Estimated by a model fitted to DFT

With ML-predicted HSE06, we obtain for Ta on Al's site next to interstitial O in wurtzite AlN (space group P63mc) a binding energy (positive if bound) for Ta_Al^{2+} + O_i^{0} -> (Ta_Al–O_i)^{2+} of 0.41 eV. Calculations on a C–Nb defect pair (C_Ga–Nb_Ga) in zinc-blende GaP with ML-HSE06 yield a binding energy (positive if bound) for C_Ga^{1-} + Nb_Ga^{0} -> (C_Ga–Nb_Ga)^{1-} of 0.54 eV. With ML-HSE06, we obtain for a Sn–vacancy defect pair (Sn_C–V_Si) in 4H-SiC a binding energy (positive if bound) for Sn_C^{0} + V_Si^{2-} -> (Sn_C–V_Si)^{2-} of 4.16 eV. With surrogate r2SCAN, we obtain for interstitial Cr (Cr_i) diffusion in gallium oxide (Ga2O3) (space group No. 12) (β-phase, doubly positive) a migration barrier of 0.53 eV. With ML-r2SCAN, we obtain for Zr migration by the interstitial mechanism in Sc2O3 (space group Ia-3) (bixbyite, charge +4) a migration barrier of 2.32 eV. With ML-HSE06, we obtain for a La–S defect pair (La_Sr–S_O) in tetragonal SrTiO3 (space group No. 140) (remark: shallow levels aren't counted) a (3+/1+) thermodynamic transition level below the conduction band edge of 1.88 eV. With estimated r2SCAN, we obtain for Au migration by the interstitial mechanism in ZrO2 (space group P42/nmc) (tetragonal, charge +3) a migration barrier of 2.27 eV. Calculations on a F–F defect pair (F_i–F_i) in hexagonal BN with ML-estimated HSE06 yield a binding energy (positive if bound) for Fermi energy at the valence band edge of 0.77 eV. Calculations on Lu on Ga's site next to Te on O's site in InGaZnO4 (space group P2/m) (an ordered alloy) with ML-predicted HSE06 (remark: shallow levels aren't counted) yield a (5+/4+) thermodynamic transition level above the valence band edge of 0.06 eV. Calculations on a Mo–Mn defect pair (Mo_Y–Mn_i) in bixbyite Y2O3 with surrogate HSE06 yield a binding energy (positive if bound) for neutral pair from neutral constituents of 0.97 eV. Calculations on F migration by the vacancy mechanism in SiO2 (space group P3221) (α-quartz, on O's site, paired with a vacancy of O, charge +3) with ML-predicted r2SCAN yield a migration barrier of 3.41 eV. With estimated HSE06, we obtain for a Ta–Cu defect pair (Ta_Hf–Cu_i) in polar orthorhombic HfO2 (space group No. 29) (remark: shallow levels aren't counted) a (3+/2+) thermodynamic transition level below the conduction band edge of 4.04 eV.